Estimates for ideal, clean interfaces

{"formula": "ScAl3N4(010) [Cm] [wurtzite (11-20)]/manganese titanate (01-12) [R-3] interface", "xc": "surrogate r2SCAN+rVV10", "work of interfacial separation [J m⁻²]": 2.85}